ML estimates for real and hypothetical materials (not simulated directly)

[ML-DFT (r2SCAN)] Ag4InAl3 (P42/m): bulk modulus K = 91 GPa
[ML-r2SCAN+rVV10] ML MoSSe (Se side down) in contact with HfN(100): work of adhesion W_adh for rigid separation = 1.19 J/m^2